Output of a DFT surrogate for known or invented materials:

formula	symmetry	case	method	remark	result
FrTl(SO4)2	R-3	(10-11) surface	ML-r2SCAN	-	γ_surf 0.3 J/m^2
V(110) on top of zinc blende-type SiC(110)	-	-	ML-r²SCAN+rVV10 with HSE06 band edges	-	Ec − EF at the interface 0.5 eV
GaScO3	R3m, no. 160	-	ML-r2SCAN	-	static k value 14
TaScBa2O6	Fm-3m, no. 225	Zn on the O site	ML-DD-RSH-CAM	further charges may be stable	(+/0) donor level above the valence band 4.6 eV
C16H6O8Pb2	C2/m, no. 12	S on the O site	ML-r²SCAN+rVV10 with HSE06 band edges	further charges may be stable	(+/0) donor level above the valence band 0.4 eV
SrVO3 contact to N-terminated diamond(110)	-	-	ML-r²SCAN with HSE06 band edges	this method failed a lab check	Ec − EF at the interface 2.6 eV
Ta	Im-3m	dilute La solute	ML-r2SCAN	-	heat of solution ΔH_sol from the pure element 2.9 eV
Be2SO	P21/c	-	ML-HSE06	-	optical permittivity ε_opt 3.8
amorphous Ta74Al22Ge4 oxide	-	-	ML-r²SCAN with HSE06's shift	a learned potential made the glass; this method failed a lab check	predicted Tauc gap 4.8 eV
CdSe	Pnma	(100) surface	ML-r2SCAN	-	E_vac − E_VBM 6.0 eV
TaAgN2(01-12)	R-3m, no. 166	-	ML-r2SCAN	-	E_vac − E_VBM 5.3 eV
Sn2ZnLi4OSe6	Cc, no. 9	-	ML-HSE06	-	predicted VBM–CBM gap 2.4 eV
Pd22Co2InV2Ti5	P4/mmm, no. 123	-	ML-r2SCAN	-	plasma frequency ωp 2.4 eV
AuPtRhBa6	P-31c, no. 163	-	ML-r2SCAN	-	plasma frequency ωp 1.9 eV
melt-quenched amorphous Hf0.51Al0.27Zr0.17Si0.05O1.451N0.276	-	-	ML-r2SCAN	a learned potential made the glass	static dielectric constant ε0 18
PuPbNa2S4	Pbcm, no. 57	-	ML-r2SCAN	-	predicted VBM–CBM gap 0.4 eV
C8H16Cl2O2Pt	C2/c, no. 15	-	ML-r²SCAN+rVV10	-	effective mass of electrons 5 mₑ
melt-quenched amorphous (SnO2)0.5(MgO)0.25(ZnO)0.25	-	-	ML-r2SCAN	a learned potential made the glass	static dielectric constant ε0 14
Pd7Sn19InLa2	Pmm2, no. 25	-	ML-r2SCAN	-	predicted VBM–CBM gap 0.0 eV
RuMgCl6	P-1, no. 2	-	ML-r2SCAN	-	effective mass of electrons 13 mₑ
Zn(0001) on top of Sr-terminated SrHfO3(010)	-	-	ML-r²SCAN+rVV10 with HSE06 band edges	-	Ec − EF at the interface 2.4 eV
bilayer NbOBr2	-	-	ML-r²SCAN+rVV10	this method failed a lab check	separation work 0.23 J/m^2
ScCuS2	P3m1, no. 156	Pd on the Sc site	ML-r²SCAN with HSE06 band edges	further charges may be stable	(+/0) donor level above the valence band 0.2 eV
K3BTeSe2	P63cm	-	ML-HSEsol	-	optical permittivity ε_opt 3.5
CaHf4SnP2O16	P21/m	-	ML-r2SCAN	-	formation energy -3.1 eV per atom
ThSiS4	I41/a	neutral Si vacancy, Si-rich	ML-r²SCAN+rVV10	-	formation enthalpy 4.2 eV
hexagonal ScB2(10-11)/B2 TbMg(110) interface	-	-	ML-r²SCAN+rVV10	this method failed a lab check	interface separation energy 2.6 J/m^2
Sc4GeC2Sb(0001)	P-3m1, no. 164	-	ML-RPBE	-	RPBE adsorption energy of O -2.4 eV
LaGa0.75Sc0.25O3/Ba0.5Pb0.5Zr0.5Ge0.5O3 heterostructure, coherently strained to (001)-oriented SrHf0.5Ge0.5O3	-	-	an ML model of a dielectric-dependent hybrid with spin–orbit coupling	this method failed a lab check	valence band offset Ev(first layer) − Ev(second layer) -0.5 eV
PaKAs2	R-3m, no. 166	-	ML-r²SCAN+rVV10	-	hole effective mass mp* 1.7 mₑ
CaRuGa	F-43m	-	ML-r2SCAN	-	modulus of rigidity (G) 23 GPa
LaLuO3/Sr0.5Pb0.5ZrO3 heterostructure, coherently strained to (001)-oriented KTaO3	-	-	an ML model of a dielectric-dependent hybrid with spin–orbit coupling	this method failed a lab check	valence band offset Ev(first layer) − Ev(second layer) -0.4 eV